- V5Si(0 0 1) surface [Cmmm]: ML-r²SCAN E_surf 2.62 J/m2
- a-NbTaO5/SiGe3 heterojunction: ML-r2SCAN with hybrid band edges (remark: a learned potential made the glass; this method failed a lab check) conduction band lineup (NbTaO5 measured from SiGe3) 0.81 eV
- I4/mcm AgAuF4(100) on Pm-3m Sr3BiN(100): ML-r2SCAN+rVV10 with HSE06 band edges valence band lineup (AgAuF4 measured from Sr3BiN) -1.75 eV
- RhGaY2O6(10-14) surface [R-3]: ML-r²SCAN E_surf 1.57 J/m2
- NbCrCoNiO6(01-15) surface [R3]: an ML model of the study of adsorption in HSE06 (starting from r2SCAN's structures) Cl adsorption energy (HSE06) -0.84 eV
- VAgO3 [Cm], substitutional Cl impurity at the O site (Cl_O): ML-HSE06 (remark: further charges may be stable) charge-state transition level (+/0) referenced to the VBM 1.09 eV
- tetragonal WCaO4, substitutional Nb impurity at the W site (Nb_W): ML-r2SCAN with HSE06 band edges (remark: further charges may be stable) charge-state transition level (0/-) referenced to the VBM 1.42 eV
- PoTeSe [Pmn21]: ML-r²SCAN ε(0) 69
- a-Ge37Si8Sb9Te46 (at.%): ML-r2SCAN+D3 (remark: a learned potential made the glass) energy of formation 0.07 eV atom⁻¹
- monolayer BiOI contacted by RuAl(110): ML-r2SCAN+rVV10 with HSE06 band edges (remark: this method failed a lab check) n-SBH -0.47 eV
- Cd3SrO7 [Pnma]: ML-r2SCAN+U (remark: without LO-TO splitting) highest phonon wavenumber at q = 0 (without LO–TO splitting) 921 cm-1
- ZrGe7O16 [Immm]: ML-HSE06 ε(0) 17.3
- InScF4 [C2/c], substitutional O impurity at the F site (O_F), in the growth that favours it most: ML-r2SCAN with HSE06 band edges (remark: further charges may be stable) formation energy with the Fermi level at midgap 0.14 eV
- InAl2AsP2 [P321], H interstitial (H_i): an ML model of the study of a defect (r2SCAN, against HSE06's band edges) (remark: further charges may be stable) ΔHf of the defect at EF = E_VBM + Eg/2 in its most favorable growth limit 1.76 eV
- P63/mmc Ti(0001) on I-43d Bi4Si3O12(110): ML-r2SCAN+rVV10 (remark: this method failed a lab check) work of interfacial separation 3.99 J/m2
- InAlAs2(110)/NbIr interface: ML-r²SCAN interfacial energy 0.95 J/m2
- Cu3Te3Ir8O24(1 0 0) surface [Im-3]: ML-r²SCAN E_surf 1.17 J/m2
- Cu2Fe2In3Zn3 [R-3m]: ML-r²SCAN G 38.7 GPa
- a-In2O3–ZnO–La2O3 (54.2 mol% In2O3, 30.5 mol% ZnO, 15.3 mol% La2O3): ML-r2SCAN+rVV10 (remark: a learned potential made the glass) Young's modulus 97 GPa
- β-Al0.75In0.5Ga0.75O3/β-In0.25Ga1.75O3 on β-Al0.5In0.25Ga1.25O3(−201): an ML model of a dielectric-dependent hybrid + spin-orbit coupling (remark: this method failed a lab check) valence band lineup (β-Al0.75In0.5Ga0.75O3 measured from β-In0.25Ga1.75O3) 0.14 eV
- interface of LaAlxY1−xO3 (x = 0.25) with BaxSr1−xZrO3 (x = 0.5) (substrate: SrTiO3(001)): an ML model of a dielectric-dependent hybrid + spin-orbit coupling (remark: this method failed a lab check) conduction band lineup (Ba0.5Sr0.5ZrO3 measured from LaAl0.25Y0.75O3) -1.75 eV
- MgAg4Zn5 [P4/mmm], Zn and Mg on each other's sites, charge: 0: ML-r²SCAN formation energy of a pair of neighbouring anti-site defects 0.02 eV
- Rh8Sn3MnDy4(0 0 1) surface [P4/mmm]: ML-RPBE H adsorption energy (RPBE) -0.48 eV
- ReGa2GeO6 [R3]: ML-r2SCAN+U estimated band gap 1.01 eV